Surrogate-model predictions

TaNi<sub>3</sub> (100)/Ag<sub>3</sub>Sn (100) stack by ML-r²SCAN+rVV10 → interface separation energy 2.9 J m⁻²
Pm-3m MgAu(111) on Fd-3m LaNi2(111) by ML-r²SCAN+rVV10 → interface separation energy 2.3 J m⁻²
CuPd (110) on Ni<sub>2</sub>B (112) (CuAl2 structure) by ML-r²SCAN+rVV10 (remark: this method has passed no lab check, and failed one on pairs that react) → work of interfacial separation per unit area 3.9 J m⁻²
V (100)/cubic CsPbBr<sub>3</sub> (110) stack by ML-r²SCAN+rVV10 (remark: this method failed a lab check: work of separation) → interface separation energy 1.2 J m⁻²
Ti<sub>3</sub>Ge (110)/In (101) stack by ML-r²SCAN+rVV10 → interface separation energy 2.1 J m⁻²
Ti<sub>2</sub>AlC (0001)/K<sub>2</sub>Pt (111) stack by ML-r²SCAN+rVV10 (remark: this method failed a lab check: work of separation) → interface separation energy 2.1 J m⁻²
P42/mnm TiO2(110) on F-43m CuI(110) by ML-r²SCAN+rVV10 → interface separation energy 0.3 J m⁻²
ZrIr<sub>3</sub> (110)/K<sub>2</sub>SiF<sub>6</sub> (110) stack by ML-r²SCAN+rVV10 (remark: this method failed a lab check: work of separation) → interface separation energy 0.6 J m⁻²
Pt (100)/Hf<sub>3</sub>Ge (100) stack by ML-r²SCAN+rVV10 → interface separation energy 6 J m⁻²
ThOS (001)/Sr<sub>3</sub>Sn<sub>2</sub>O<sub>7</sub> (100) stack by ML-r²SCAN+rVV10 → interface separation energy 0.8 J m⁻²
BaZrO<sub>3</sub> (110)/ZnRh<sub>2</sub>O<sub>4</sub> (110) stack by ML-r²SCAN+rVV10 → interface separation energy 3 J m⁻²
Cmc21 K2S3(100) on Pm-3m CsCl(110) by ML-r²SCAN+rVV10 → interface separation energy 0.3 J m⁻²